Estimated by a model fitted to DFT

Q: What does estimated HSE06 hybrid DFT give for interstitial Be next to interstitial Li in wurtzite ZnO (P63mc)?
A: The binding energy of the complex for neutral defects (isolated defects minus complex) is -0.48 eV.

Task: estimate the ML-estimated HSE06 hybrid DFT result for Al on Mg's site next to Ti on Mg's site in MgO (Fm-3m).
Answer: binding energy of the complex for (Al_Mg-Ti_Mg)⁺³ from Al_Mg⁺¹ + Ti_Mg⁺² (isolated defects minus complex) -0.72 eV

Task: estimate the ML-predicted HSE06 hybrid DFT result for Ag on Si's site next to interstitial Li in 3C-SiC (F-43m).
Answer: binding energy of the complex for (Ag_Si-Li_i)⁻¹ from Ag_Si⁻² + Li_i⁺¹ (isolated defects minus complex) 1.65 eV

Task: estimate the ML-estimated HSE06 hybrid DFT result for the C_Al-Mn_Al associate in AlN.
Answer: binding energy of the complex for (C_Al-Mn_Al)⁻¹ from C_Al⁰ + Mn_Al⁻¹ (isolated defects minus complex) 0.73 eV